Q: What does ML-r2SCAN+rVV10 give for C2/c Pd₅B₂(100)/Fd-3m Ge(110) (remark: this method failed a lab check)?
A: The interfacial work of separation is 2.52 J/m^2.

Q: What does ML-r2SCAN+rVV10 give for I4mm Pb2ZrTiO6(110) [perovskite (100)] on C2/c Ta2O5(100) (remark: this method failed a lab check)?
A: The interfacial work of separation is 2.01 J/m^2.

Task: estimate the ML-r2SCAN+rVV10 result for Im-3m Cr(110)/Fm-3m ScAs(100) (remark: this method failed a lab check).
Answer: interfacial work of separation 2.68 J/m^2

Q: What does ML-r2SCAN+rVV10 give for Pnma Co₂Si(100)/Pna2₁ MgSiN₂(010) (remark: this method failed a lab check)?
A: The interfacial work of separation is 2.91 J/m^2.

Q: What does ML-r2SCAN+rVV10 give for I-42d CuInSe₂(110)/I4/mcm Ir₃Si(001) (remark: this method failed a lab check)?
A: The interfacial work of separation is 2.41 J/m^2.

Q: What does ML-r2SCAN+rVV10 give for Im-3m K(110)/R-3m NaInS₂(10-14) (remark: this method failed a lab check)?
A: The interfacial work of separation is 0.49 J/m^2.

Task: estimate the ML-r2SCAN+rVV10 result for I4/mcm Ta2Ni(110) on Pnma IrSi(011) (remark: this method failed a lab check).
Answer: interfacial work of separation 4.80 J/m^2

Q: What does ML-r2SCAN+rVV10 give for I4/mmm Ba₂ZrO₄(001)/P6₃/mmc ScAl₃C₃(10-10) (remark: this method failed a lab check)?
A: The interfacial work of separation is 1.14 J/m^2.

Task: estimate the ML-r2SCAN+rVV10 result for Pm-3m Sr3SnO(100) on Fm-3m CeO2(111) (remark: this method failed a lab check).
Answer: interfacial work of separation 1.48 J/m^2

Q: What does ML-r2SCAN+rVV10 give for Fm-3m LaS(100)/P4₂/mnm TiO₂(100), fit 3 (remark: this method failed a lab check)?
A: The interfacial work of separation is 1.41 J/m^2.

Task: estimate the ML-r2SCAN+rVV10 result for Fm-3m Ag(111) on Pnma CaSnO3(001), fit 3 (remark: this method failed a lab check).
Answer: interfacial work of separation 1.02 J/m^2

Task: estimate the ML-r2SCAN+rVV10 result for I-4 Cu₂ZnGeTe₄(001)/R-3m KPrO₂(0001), fit 2 (remark: this method failed a lab check).
Answer: interfacial work of separation 0.38 J/m^2

Task: estimate the ML-r2SCAN+rVV10 result for F-43m ZnSe(100)/P4₂/mnm MgF₂(110) (remark: this method failed a lab check).
Answer: interfacial work of separation 0.42 J/m^2

Q: What does ML-r2SCAN+rVV10 give for P4/nmm SrHCl(001)/P3₂21 SiO₂(01-11) (remark: this method failed a lab check)?
A: The interfacial work of separation is 0.75 J/m^2.

Task: estimate the ML-r2SCAN+rVV10 result for Pmn2₁ Te₂SO₇(010)/P2₁/c BaO₂H₂(001) (remark: this method failed a lab check).
Answer: interfacial work of separation 0.18 J/m^2

Q: What does ML-r2SCAN+rVV10 give for I4/mmm Ba₄Sb₂O(001)/F-43m CdTe(110) (remark: this method failed a lab check)?
A: The interfacial work of separation is 0.54 J/m^2.